Estimated by a model fitted to DFT

| Crystal | Space group | System | Functional | Remark | Result |
|---|---|---|---|---|---|
| α-Al2O3 | - | Be_Al substitution next to Cl in place of one O atom | ML-HSE06 | - | binding energy, neutral complex from neutral partners 8.47 eV |
| baddeleyite (ZrO2) | - | Ge on Zr's site next to interstitial Li | ML-HSE06 | shallow levels aren't counted | transition level below conduction band (+1/-1) 1.66 eV |
| baddeleyite-type HfO2 | - | nearest-neighbor pair of a Li atom at an interstitial site and an extra, interstitial Cu atom | surrogate HSE06 | - | binding energy (attraction positive) for Cu_i(+2) + Li_i(+1) → Cu_i–Li_i(+3) -0.28 eV |
| bixbyite In2O3 | Ia-3 | nearest-neighbor pair of an O atom at an interstitial site and Y at an In site | surrogate HSE06 | - | binding energy (positive if they attract) (between neutral defects) 0.48 eV |
| zircon (ZrSiO4) | - | Hf replacing a Zr atom next to a H atom at an interstitial site | estimated HSE06 | shallow levels aren't counted | location of ε(-1/-2) above the valence band edge 6.38 eV |
| rutile TiO2 | - | V_Ti-Li_i complex | estimated HSE06 | shallow levels aren't counted | transition level below conduction band (+1/-3) 2.37 eV |
| 4H-SiC | - | F_C-In_C complex | estimated HSE06 | - | binding energy when E_F lies at the valence band's top -0.14 eV |
| β-Ga2O3 | - | complex of Mn occupying one Ga site and the F_i defect at nearest-neighbour separation | surrogate HSE06 | - | complex binding energy, Mn_Ga(+2) + F_i(0) → Mn_Ga–F_i(+2) 0.2 eV |
| α-quartz SiO2 | - | P_Si-Se_O pair | ML-estimated HSE06 | shallow levels aren't counted | energy of the +2/+1 transition above the valence band top 0.11 eV |
| Si | Fd-3m | +2 state of As_Si–V_Si pair, diamond-cubic | surrogate HSE06 | - | migration enthalpy 1.67 eV |
| beta-Si3N4 | - | substitutional In on the Si site and a single C atom replacing N on neighbouring sites | ML-estimated HSE06 | - | defect-pair binding energy for C_N(+1) + In_Si(0) → C_N–In_Si(+1) 0.94 eV |
| wurtzite AlN | - | nearest-neighbour pair of a single Ca atom replacing Al and the P-on-N substitution | ML-predicted HSE06 | shallow levels aren't counted | +2/+1 thermodynamic level below the CBM 4.61 eV |
| germanium | - | nearest-neighbour configuration of P substituting for Ge and an extra Ge atom between lattice sites | surrogate HSE06 | - | neutral-state association energy 0.8 eV |
| ZnO | - | interstitial Mo atom, q = +1, wurtzite | ML-estimated HSE06 | - | migration barrier 0.93 eV |
| GaSb | - | interstitial F atoms in the +1 charge state, zinc-blende | ML-predicted r2SCAN | - | kinetic barrier to long-range diffusion 0.91 eV |
| zinc-blende InP | - | Ag on In's site next to As on P's site | estimated HSE06 | shallow levels aren't counted | ε(-1/-2) referenced to the valence band edge 0.69 eV |